Q: What does ML-r2SCAN give for zinc manganese germanide (ZnMnGe) [P-62m]?
A: The lateral contraction ratio ν is 0.276.

Task: estimate the ML-r2SCAN result for intermetallic LuOs₂Al₁₀ [Cmcm].
Answer: lateral contraction ratio ν 0.243

Task: estimate the ML-r2SCAN result for GdAuIr4Fe2 [R-3m].
Answer: lateral contraction ratio ν 0.342

Q: What does ML-r2SCAN give for MgHg2S4 [P-4]?
A: The lateral contraction ratio ν is 0.357.